## rhombohedral Al₂O₃ (011̄2)/rhombohedral Al₂O₃ (011̄2) interface, lattice match 2
ML-r2SCAN+rVV10 with HSE06 band edges results
band offset VBM(film) − VBM(substrate): -0.02 eV

## palmierite-type Sr₃V₂O₈ (011̄2)/tetragonal CuAlS₂ (101) interface
ML-r2SCAN+rVV10 with HSE06 band edges results
band offset VBM(Sr₃V₂O₈) − VBM(CuAlS₂): -3.08 eV

## cubic SrF₂ (111)/tetragonal FeGa₃ (001) interface
ML-r2SCAN+rVV10 with HSE06 band edges results
band offset VBM(SrF₂) − VBM(FeGa₃): -5.81 eV

## hexagonal MoS₂ (0001)/chalcopyrite MgGeP₂ (101) interface
ML-r2SCAN+rVV10 with HSE06 band edges results
band offset VBM(MoS₂) − VBM(MgGeP₂): -0.34 eV

## antiferroelectric PbZrO₃ (001)/tetragonal SnF₄ (001) interface
ML-r2SCAN+rVV10 with HSE06 band edges results
band offset VBM(PbZrO₃) − VBM(SnF₄): 4.92 eV

## cubic BaO (100)/tetragonal PbTiO₃ (210) interface
ML-r2SCAN+rVV10 with HSE06 band edges results
band offset VBM(BaO) − VBM(PbTiO₃): -0.35 eV

## NaCl-type KI (100)/orthorhombic perovskite CaMnO₃ (010) interface
ML-r2SCAN+rVV10 with HSE06 band edges results
band offset VBM(KI) − VBM(CaMnO₃): 1.07 eV

## rhombohedral CuAlO₂ (011̄2)/monoclinic AlGa₃N₄ (010) [wurtzite (11-20)] interface
ML-r2SCAN+rVV10 with HSE06 band edges results
band offset VBM(CuAlO₂) − VBM(AlGa₃N₄): 0.68 eV

## rhombohedral Ca₂AsI (0001)/spinel ZnCr₂O₄ (100) interface
ML-r2SCAN+rVV10 with HSE06 band edges results
band offset VBM(Ca₂AsI) − VBM(ZnCr₂O₄): 2.27 eV

## P-3m1 SrMg2As2(0001) on Fm-3m BaTe(100)
ML-r2SCAN+rVV10 with HSE06 band edges results
band offset VBM(SrMg₂As₂) − VBM(BaTe): 0.70 eV

## R-3m Sb2Te2Se(0001) on R-3m Sr2NI(0001)
ML-r2SCAN+rVV10 with HSE06 band edges results
band offset VBM(Sb₂Te₂Se) − VBM(Sr₂NI): 1.37 eV

## wurtzite-stannite Cu₂MgSiS₄ (110)/tetragonal Ag₂BaGeS₄ (100) interface
ML-r2SCAN+rVV10 with HSE06 band edges results
band offset VBM(Cu₂MgSiS₄) − VBM(Ag₂BaGeS₄): -0.17 eV